Estimated by a model fitted to DFT

P42/mnm RuO2(100) on R-3m LaCuO2(01-12)
functional: surrogate r2SCAN+rVV10
remark: this method failed a lab check: work of separation
ideal work of separation: 1.1 J m⁻²

P-6m2 WN(0001) on P3121 AlPO4(0001)
functional: surrogate r2SCAN+rVV10
remark: this method failed a lab check: work of separation
ideal work of separation: 2.23 J m⁻²

Pm-3m TiRe(110) on P63/mmc NiAs(10-10)
functional: surrogate r2SCAN+rVV10
ideal work of separation: 3.52 J m⁻²

Pm-3m Cu3Au(100) on Fm-3m LaTe(100)
functional: surrogate r2SCAN+rVV10
ideal work of separation: 1.67 J m⁻²

Sb<sub>2</sub>Te (0001) on a Nb<sub>3</sub>Pt (111) substrate
functional: surrogate r2SCAN+rVV10
ideal work of separation: 2.88 J m⁻²

film of LiPb(10-11) (R-3m) on BaSnF6(01-12) (R-3)
functional: surrogate r2SCAN+rVV10
remark: this method failed a lab check: work of separation
ideal work of separation: 0.94 J m⁻²

ZrW<sub>2</sub> (100) on a MgIn<sub>2</sub>S<sub>4</sub> (100) substrate
functional: surrogate r2SCAN+rVV10
remark: this method failed a lab check: work of separation
ideal work of separation: 3.54 J m⁻²

YPt<sub>2</sub> (111) on a CeO<sub>2</sub> (110) substrate
functional: surrogate r2SCAN+rVV10
remark: this method failed a lab check: work of separation
ideal work of separation: 2.49 J m⁻²

Sr<sub>4</sub>As<sub>2</sub>O (101) on a SnO<sub>2</sub> (101) substrate
functional: surrogate r2SCAN+rVV10
ideal work of separation: 1.76 J m⁻²

Mo<sub>2</sub>GaC (0001) on a Rh (111) substrate
functional: surrogate r2SCAN+rVV10
ideal work of separation: 5.84 J m⁻²

Cmcm Ta3N5(001) on Cmcm BaCu4S3(010)
functional: surrogate r2SCAN+rVV10
ideal work of separation: 1.22 J m⁻²

Zr (10-11) on a Mg<sub>2</sub>SiO<sub>4</sub> (100) substrate
functional: surrogate r2SCAN+rVV10
remark: this method failed a lab check: work of separation
ideal work of separation: 1.42 J m⁻²